ML estimates for possibly hypothetical materials.

We ran ML-r2SCAN with HSE06 band edges on Mg on Ga's site in InGa3O6 [P-1] (in the growth that favours it most) (remark: further charges may be stable) and found that its E_form (EF at midgap) is 1.19 eV.
When SnRuY4(10-1) surface [C2/c] is calculated with ML-r2SCAN, the surface formation energy is 0.98 J/m^2.
We ran ML-HSE06, on the structure from r2SCAN on Al20Li4O31 [R3] and found that its ion-clamped dielectric constant from the HSE06 hybrid functional is 2.96.
When HfCa2SiO6 [P21/c] is calculated with ML-HSE06, the static dielectric constant κ is 21.0.